Rough figures, taken from calculations and perturbed at random

formula, system, theory, migration barrier (within the (0 0 1) plane) [eV]
SiC, "Sn on the Si site paired with a Si vacancy in the 0 charge state, 4H, unpaired electrons: 2", approximate r2SCAN, 5.67